These calculated values have been blurred a little, so none is exact

Crystal; Symmetry; System; Functional; Binding energy (positive if they attract) (C_O(-1) + Ca_Hf(-2) → C_O–Ca_Hf(-3)) [eV]
monoclinic HfO2; P2_1/c; C-Ca pair (C_O–Ca_Hf); approximate HSE06 hybrid DFT; -0.34